# Estimates from a network trained on simulations

hexagonal MoTe<sub>2</sub>(0001) on a hexagonal MoSe<sub>2</sub>(0001) substrate was studied in ML-r2SCAN+rVV10 (remark: this method failed a lab check), where its work of separation equals 0.33 J/m².
Within ML-r2SCAN+rVV10, orthorhombic RuP<sub>2</sub>(010) on a rhombohedral KLaO<sub>2</sub>(0001) substrate (remark: this method failed a lab check) is found to have a work of separation of 0.39 J/m².
Within ML-r2SCAN meta-GGA, amorphous silicon aluminum tantalum oxynitride (Al/(Si+Al+Ta) = 0.4, Ta/(Si+Al+Ta) = 0.06, N/(N+O) = 0.27) (remark: a learned potential made the glass) is found to have a formation energy of -2.41 eV/atom.
Within ML-r2SCAN+rVV10 with HSE06 band edges, Ca(001) on Sc2O3(110) (bixbyite structure) is found to have an electron barrier of 1.00 eV.
Within an ML model of the study of adsorption in HSE06+D4 (starting from r2SCAN+rVV10's structures), the (0001) surface plane of In1 S4 Sc2 (R-3m) is found to have an adsorption energy of CO by HSE06+D4 of -0.20 eV.
Ca12SbAs6N (R3) was studied in ML-r2SCAN+rVV10, where its hole mass equals 1.70 m_e.
LuTaO4 (Cmc21) was studied in ML-r2SCAN meta-GGA, where its hole mass equals 2.86 m_e.
Ag1 Ba1 Sc1 Se3 (P2<sub>1</sub>/m) was studied in ML-r2SCAN meta-GGA, where its predicted band gap equals 0.94 eV.
Within ML-r2SCAN meta-GGA, Cr3Ti on amorphous Al2O3 with 7 O/nm² between them (remark: a learned potential made the glass; this method failed a lab check) is found to have an effective work function of 4.55 eV.
Within ML-r2SCAN meta-GGA, As7 B8 N1 (F-43m) (at T = 300 K) is found to have an isotopically pure lattice thermal conductivity of 173 W/(m K).
Within ML-r2SCAN meta-GGA, Sn3As2PO12F3 (P1) is found to have a mean electron mass of 0.48 m_e.
Within ML-HSE06 hybrid DFT, C<sub>13</sub>H<sub>15</sub>F<sub>5</sub>OZn (P-1) is found to have a predicted band gap of 5.13 eV.
Rb6H4S (Cm) was studied in ML-r2SCAN+rVV10, where its hole mass equals 7.4 m_e.
Within ML-r2SCAN meta-GGA, Al2 Be1 Se4 (I-42m) is found to have a hole mass of 0.92 m_e.
Within ML-DFT (PBEsol), Al5 Cu3 Pd2 (Cmc2<sub>1</sub>) is found to have a bulk modulus of 141 GPa.
Within ML-r2SCAN meta-GGA, Ag2 Li1 S3 Sb1 Se1 (Pmn2<sub>1</sub>) is found to have an electronic permittivity by r2SCAN of 6.54.